Estimated by a model fitted to DFT

{"formula": "4H-silicon carbide", "case": "nearest-neighbor C_{Si}–Na_{Si} pair", "xc": "estimated HSE06", "remark": "shallow levels aren't counted", "(1+/0) thermodynamic transition level above the valence band edge [eV]": 0.35}
{"formula": "beta-gallium oxide", "case": "nearest-neighbor Ga_{O}–Co_{i} pair", "xc": "ML-predicted HSE06", "remark": "shallow levels aren't counted", "(5+/4+) thermodynamic transition level above the valence band edge [eV]": 1.81}
{"formula": "monoclinic hafnium oxide", "case": "nearest-neighbor Ta_{Hf}–Ni_{i} pair", "xc": "estimated HSE06", "binding energy of the complex (energy cost of separating the pair) for (Ta_{Hf}–Ni_{i})^3+ formed from Ta_{Hf}^1+ + Ni_{i}^2+ [eV]": -0.38}
{"formula": "rutile titanium dioxide", "sg": "No. 136", "case": "nearest-neighbor Re_{Ti}–Sc_{Ti} pair", "xc": "ML-HSE06", "binding energy of the complex (energy cost of separating the pair) for neutral defects [eV]": 2.76}
{"formula": "InGaZnO4", "sg": "P2/m", "case": "Li on Zn's site next to Re on Zn's site, an ordered alloy", "xc": "surrogate HSE06", "binding energy of the complex (energy cost of separating the pair) for neutral defects [eV]": 2.88}
{"formula": "monoclinic zirconia", "sg": "No. 14", "case": "nearest-neighbor Si_{O}–Be_{i} pair", "xc": "ML-HSE06", "remark": "shallow levels aren't counted", "(0/2-) thermodynamic transition level above the valence band edge [eV]": 4.85}
{"formula": "diamond cubic silicon", "case": "nearest-neighbor Ag_{Si}–Au_{Si} pair", "xc": "ML-predicted HSE06", "remark": "shallow levels aren't counted", "donor ionization energy (1+/0) [eV]": 1.05}
{"formula": "SiGe", "sg": "F-43m", "case": "La migration by the interstitial mechanism, ordered zinc-blende, charge +3", "xc": "surrogate HSE06", "migration barrier [eV]": 1.85}
{"formula": "α-Al2O3", "sg": "R-3c", "case": "Mg on Al's site next to interstitial Na", "xc": "ML-predicted HSE06", "remark": "shallow levels aren't counted", "donor ionization energy (1+/0) [eV]": 7.74}
{"formula": "orthorhombic yttrium fluoride", "case": "Sb interstitial migration, q=+5", "xc": "estimated HSE06", "migration barrier [eV]": 2.34}
{"formula": "wurtzite aluminum nitride", "sg": "No. 186", "case": "nearest-neighbor As_{N}–Be_{Al} pair", "xc": "estimated HSE06", "binding energy of the complex (energy cost of separating the pair) for (As_{N}–Be_{Al})^0 formed from As_{N}^1+ + Be_{Al}^1- [eV]": 1.66}
{"formula": "hexagonal lanthanum oxide", "case": "nearest-neighbor Ba_{La}–C_{La} pair", "xc": "surrogate HSE06", "binding energy of the complex (energy cost of separating the pair) for (Ba_{La}–C_{La})^4- formed from Ba_{La}^1- + C_{La}^3- [eV]": 0.08}